Predictions of a model fitted to DFT (not first-principles results).

[ML-DFT (r2SCAN)] Ca2AuTa7 in P-4m2, neutral Ta vacancy, Ta-rich: formation energy = 2.06 eV
[ML-DD-r2SCANH with spin-orbit coupling] C9H6FNO2 in P2_1/c, monoclinic: predicted band gap = 4.84 eV
[ML-r2SCANh] AlSnNbO6 in P4_2nm, tetragonal: electronic permittivity = 4.34
[an ML model of a dielectric-dependent hybrid + SOC] interface of KTaxNb1−xO3 (x = 0.25) with KTaxSb1−xO3 (x = 0.5) (substrate: SrTiO3(001)) (remark: this method failed a lab check): hole barrier from the first layer into the second = 0.55 eV
[ML-DFT (r2SCAN)] Nb3CrC4 in P-6m2, hexagonal, neutral carbon vacancy, C-rich: formation energy = 0.24 eV
[ML-r2SCAN with hybrid band edges] 1L MoS2/a-Si0.7Zn0.3O1.7 interface (remark: a learned potential made the glass; this method failed a lab check): electron barrier = 2.10 eV
[ML-r2SCAN with HSE06's shift] melt-quenched amorphous Ge0.1Sb0.21Te0.18Se0.51 (remark: a learned potential made the glass; this method failed a lab check): predicted Tauc gap = 1.19 eV
[ML-DFT (PBEsol)] ScAl2 in Fd-3m: resistivity at 300 K = 18.6 μΩ cm
[ML-DFT (r2SCAN)] HfH2 (110) surface in I4/mmm, tetragonal: work function = 3.11 eV
[ML-r2SCAN+rVV10 with HSE06 band edges] monolayer α-In2Se3 (octahedral In down) on Mo(100) (remark: this method failed a lab check): electron barrier = 0.05 eV
[ML-r2SCAN+rVV10] Cs3CeSc2Te6 in C2/m, monoclinic, single Ce ↔ Sc site swap, charge: 0: energy to exchange two nearby atoms = 0.06 eV
[ML-r2SCAN with HSE06 band edges] interface between Ta3B4 and Si(111), with Bi segregated at the interface (remark: this method failed a lab check): electron barrier = 0.39 eV
[ML-r2SCAN+rVV10] Cmcm ScGe2(010) on Pnma BaCu2Se2(001) (remark: this method failed a lab check): work of separation = 1.86 J/m²
[ML-HSEsol] KSmTe2 in R-3m, rhombohedral (remark: without LO-TO splitting): highest zone-center phonon frequency = 152 cm⁻¹
[ML-DFT (r2SCAN)] La3MnSiS7 in P1, triclinic: hole mass = 5.3 m_e
[an ML model of the study of adsorption in HSE06+D4 (starting from r2SCAN's structures)] TaWC in P4/nmm, (001) surface: adsorption energy of O by HSE06+D4 = 0.09 eV